Estimates for ideal, clean interfaces

| Crystal | Functional | Remark | Work of separation W_sep [J m-2] |
|---|---|---|---|
| orthorhombic BaPbO3(001)/rhombohedral Ba2BiSbO6(11-20) stack | estimated r²SCAN+rVV10 | - | 1.7 |
| orthorhombic NiB(110)/orthorhombic ZrGe2(010) stack | estimated r²SCAN+rVV10 | - | 4 |
| W(100) (Pm-3n)/tetragonal WSi2(001) stack | estimated r²SCAN+rVV10 | - | 5.1 |
| NbN(001)/Ba(110) interface | estimated r²SCAN+rVV10 | this method has passed no lab check, and failed one on pairs that react | 1.1 |
| cubic MgSe2(100)/cubic PbSe(110) stack | estimated r²SCAN+rVV10 | - | 0.4 |
| cubic LaRh2(100)/hexagonal ZrTe(11-20) stack | estimated r²SCAN+rVV10 | - | 2.6 |
| orthorhombic Y3TaO7(100)/cubic Xe(110) stack | estimated r²SCAN+rVV10 | - | 0.2 |
| Ti-terminated CaTiO3(010)/Zn(0001) interface | estimated r²SCAN+rVV10 | this method failed a lab check: a work of adhesion's change between two substrates | 0.7 |
| cubic V(100)/tetragonal AgGaSe2(101) stack | estimated r²SCAN+rVV10 | this method failed a lab check: work of separation | 2.7 |
| tetragonal Nb5Se4(100)/hexagonal NbAu2(10-11) stack | estimated r²SCAN+rVV10 | - | 1.4 |
| cubic CdTe(111)B/hexagonal Al5C3N(0001) stack | estimated r²SCAN+rVV10 | - | 0.5 |
| hexagonal YCuO2(10-10)/orthorhombic BaPdS2(010) stack | estimated r²SCAN+rVV10 | - | 0.6 |
| orthorhombic Ag3Sn(100)/cubic Li2Te(111) stack | estimated r²SCAN+rVV10 | this method failed a lab check: work of separation | 0.5 |
| rhombohedral BiFeO3(11-20)/orthorhombic Bi2Al4O9(100) stack | estimated r²SCAN+rVV10 | - | 0.7 |
| trigonal Ta2C(10-10)/cubic SrPo(100) stack | estimated r²SCAN+rVV10 | this method failed a lab check: work of separation | 1.8 |
| P63mc CdSe(11-20) on I4/mmm Ba4As2O(001) | estimated r²SCAN+rVV10 | - | 0.9 |